ML-r2SCAN+rVV10 predicts that Mg$_4$K$_3$CsF$_{12}$ in P2$_1$ has a heat of formation of -3.6 eV atom⁻¹.
ML-r²SCAN gives AlIr$_5$Sc$_6$ in Immm a heat of formation of -1.0 eV atom⁻¹.
ML-r2SCAN+rVV10 predicts that InO in Pm$\bar{3}$m has a heat of formation of -1.2 eV atom⁻¹.
ML-r²SCAN gives Au$_3$Ba$_6$P in P2$_1$/c a heat of formation of -0.8 eV atom⁻¹.
ML-r2SCAN+rVV10 gives PrTl$_2$SbSe$_4$ in P2$_1$/m a heat of formation of -1.0 eV atom⁻¹.
ML-r2SCAN+rVV10 predicts that Mn3CuSbTe3C4 in Fd-3m has a heat of formation of 0.1 eV atom⁻¹.
ML-r²SCAN predicts that Pt$_{12}$CuZn$_2$Mg$_6$Ca$_3$ in R$\bar{3}$m has a heat of formation of -0.8 eV atom⁻¹.
ML-r²SCAN gives Sc6Ru5P in Cmmm a heat of formation of -0.7 eV atom⁻¹.